Surrogate-model predictions for possibly hypothetical materials (not simulated directly)

crystal & functional & remark & hole barrier from the first layer into the second [eV] \\
\hline
Y0.5Bi0.5LuO3/PbZrO3 on KNbO3(001) & an ML model of a dielectric-dependent hybrid + SOC & this method failed a lab check & 0.40 \\
Pb0.5Sr0.5ZrO3/BaSn0.25Hf0.75O3 heterojunction, pseudomorphic on LaScO3(001) & an ML model of a dielectric-dependent hybrid + SOC & this method failed a lab check & 1.39 \\
Pb0.5Ca0.5TiO3/YScO3 heterojunction, pseudomorphic on Ba0.5Pb0.5TiO3(001) & an ML model of a dielectric-dependent hybrid + SOC & this method failed a lab check & 1.21 \\
SrGe0.25Hf0.75O3/KSb0.25Nb0.75O3 heterojunction, pseudomorphic on Sr0.5Pb0.5ZrO3(001) & an ML model of a dielectric-dependent hybrid + SOC & this method failed a lab check & -0.39 \\
CaSn0.5Ti0.5O3/BiAl0.75Ga0.25O3 on NaSbO3(001) & an ML model of a dielectric-dependent hybrid + SOC & this method failed a lab check & -1.31 \\
NaNb0.5Sb0.5O3/PbSnO3 on SrTiO3(001) & an ML model of a dielectric-dependent hybrid + SOC & this method failed a lab check & -1.10 \\
LaScO3/YLu0.5Sc0.5O3 heterojunction, pseudomorphic on Ba0.5Pb0.5SnO3(001) & an ML model of a dielectric-dependent hybrid + SOC & this method failed a lab check & -0.26 \\
KTa0.25Sb0.75O3/PbTiO3 on NdGaO3(001) & an ML model of a dielectric-dependent hybrid + SOC & this method failed a lab check & -1.96 \\
Ba0.5Sr0.5Hf0.25Ge0.75O3/PbZrO3 heterojunction, pseudomorphic on KTaO3(001) & an ML model of a dielectric-dependent hybrid + SOC & this method failed a lab check & -0.85 \\
β-AlGaO3/β-Al0.75In0.5Ga0.75O3 heterojunction, pseudomorphic on β-Al0.25In0.5Ga1.25O3(001) & an ML model of a dielectric-dependent hybrid + SOC & this method failed a lab check & -0.10 \\
β-AlGaO3/β-AlIn0.25Ga0.75O3 on β-Al0.5Ga1.5O3(001) & an ML model of a dielectric-dependent hybrid + SOC & this method failed a lab check & -0.01 \\
β-Al0.5In0.25Ga1.25O3/β-AlGa0.75In0.25O3 heterojunction, pseudomorphic on β-Al0.75Ga1.25O3(010) & an ML model of a dielectric-dependent hybrid + SOC & this method failed a lab check & 0.20 \\
β-Al0.5In0.25Ga1.25O3/β-Al1.25In0.5Ga0.25O3 heterojunction, pseudomorphic on β-Al0.25Ga1.75O3(010) & an ML model of a dielectric-dependent hybrid + SOC & this method failed a lab check & 0.24 \\
KSb0.5Ta0.5O3/SrTiO3 heterojunction, pseudomorphic on K0.5Ag0.5TaO3(001) & an ML model of a dielectric-dependent hybrid + SOC & this method failed a lab check & -0.82 \\
BiScO3/Y0.5La0.5LuO3 heterojunction, pseudomorphic on SrHfO3(001) & an ML model of a dielectric-dependent hybrid + SOC & this method failed a lab check & 0.29 \\
LaAl0.25Y0.75O3/SrSnO3 on K0.5Na0.5NbO3(001) & an ML model of a dielectric-dependent hybrid + SOC & this method failed a lab check & 0.81 \\